Machine-learning estimates, not calculations

| Crystal | Theory | Remark | W$_{sep}$ [J/m2] |
|---|---|---|---|
| Ru(0001) deposited on Sn-terminated Ti$_{2}$SnC(0001) | ML-estimated r2SCAN+rVV10 | this method has passed no lab check, and failed one on pairs that react | 3.9 |
| Cmcm Ca3VN3(010) on I-42d SiO2(101) | ML-estimated r2SCAN+rVV10 | - | 2.1 |
| BaTe(100)/BeTe(100) interface | ML-estimated r2SCAN+rVV10 | - | 0.6 |
| TiN(100)/OsAs$_{2}$(101) interface | ML-estimated r2SCAN+rVV10 | this method failed a lab check: work of separation | 1.6 |
| Bi(01$\bar{1}$2)/ZrTe(11$\bar{2}$0) interface | ML-estimated r2SCAN+rVV10 | - | 1.2 |
| CuAu(101) deposited on MgF$_{2}$(110) | ML-estimated r2SCAN+rVV10 | this method failed a lab check: a work of adhesion's change between two substrates | 0.6 |
| Pbcn Mo2C(101) on P6/mmm MgB2(10-10) | ML-estimated r2SCAN+rVV10 | - | 5.9 |
| Ag$_{2}$BaS$_{2}$(0001)/Au$_{2}$O$_{3}$(110) interface | ML-estimated r2SCAN+rVV10 | - | 1.3 |
| Fm-3m NbN(100) on Cmcm InI(010) | ML-estimated r2SCAN+rVV10 | this method failed a lab check: work of separation | 0.7 |
| I4/mmm In(110) on P-6m2 MoC(10-10) | ML-estimated r2SCAN+rVV10 | - | 1.9 |
| LaNi$_{2}$(110)/fcc Co(111) interface | ML-estimated r2SCAN+rVV10 | - | 3.3 |
| TiIr$_{3}$(110)/Sc$_{2}$C(01$\bar{1}$1) interface | ML-estimated r2SCAN+rVV10 | - | 4.1 |
| SrPd$_{5}$(11$\bar{2}$1)/YAlO$_{3}$(110) interface | ML-estimated r2SCAN+rVV10 | this method failed a lab check: work of separation | 1.3 |
| P4mm PbTiO3(100) on I4/mmm K2MgH4(001) | ML-estimated r2SCAN+rVV10 | - | 1.7 |
| V$_{3}$B$_{4}$(112)/Ti(10$\bar{1}$0) interface | ML-estimated r2SCAN+rVV10 | - | 4.9 |
| SrPd$_{2}$(111)/GaS(0001) interface | ML-estimated r2SCAN+rVV10 | this method failed a lab check: work of separation | 1 |
| HgIn(10$\bar{1}$4)/TbTe(100) interface | ML-estimated r2SCAN+rVV10 | - | 1 |
| Nb$_{2}$Se(001)/fcc Co(111) interface | ML-estimated r2SCAN+rVV10 | - | 2.2 |
| Ni$_{3}$N(0001)/AlP(111)B interface | ML-estimated r2SCAN+rVV10 | this method failed a lab check: work of separation | 3.3 |
| I41md TaAs(001) on P-31m CaSb2O6(10-12) | ML-estimated r2SCAN+rVV10 | this method failed a lab check: work of separation | 2.9 |
| TaO$_{2}$(101)/Mg$_{2}$GeO$_{4}$(111) interface | ML-estimated r2SCAN+rVV10 | this method failed a lab check: work of separation | 3.1 |
| P4/mmm NbRu(101) on I4/mmm Bi2O2Te(103) | ML-estimated r2SCAN+rVV10 | this method failed a lab check: work of separation | 2.5 |
| Pb(111) on Ta-ended TaB2(0001) (aluminium diboride structure) | ML-estimated r2SCAN+rVV10 | this method has passed no lab check, and failed one on pairs that react | 2.6 |
| TaB(111)/cubic TaN(100) interface | ML-estimated r2SCAN+rVV10 | - | 3.5 |